formula; symmetry; method; ideal solar conversion efficiency of a 0.5 micron thick PV cell without phonon-assisted absorption [%]
CaCs6O21Ra2Ta6; I4/mmm; ML-r2SCAN shifted to the HSE06 gap; 0.2
MgCr5S8; I-4m2; ML-r2SCAN shifted to the HSE06 gap; 20.6
MgO3P3Y3Zn2; C2/c; ML-r2SCAN shifted to the HSE06 gap; 11.1
CaCuLiS4Sn; I-4; ML-r2SCAN+rVV10 shifted to the HSE06 gap; 10.3
CsIO6SbUY; P2_1/m; ML-r2SCAN shifted to the HSE06 gap with spin–orbit coupling; 6.5
Be2Ce2F5HTe2; P-6m2; ML-r2SCAN shifted to the HSE06 gap; 4.2
CdGaSbSe; Pca2_1; ML-r2SCAN+rVV10 shifted to the HSE06 gap; 28.1
CoF4Rb; P2_1/m; ML-r2SCAN+U shifted to the HSE06 gap; 0.0
RaGa4O9; P4/n; ML-r2SCAN+U shifted to the HSE06 gap; 0.0
Ge2SeSi2Te4; R3m; ML-r2SCAN+rVV10 shifted to the HSE06 gap; 11.3
N4Na2TcY; I2_12_12_1; ML-r2SCAN shifted to the HSE06 gap; 10.6
BaCaPo2; P6_3; ML-r2SCAN+rVV10 shifted to the HSE06 gap; 14.2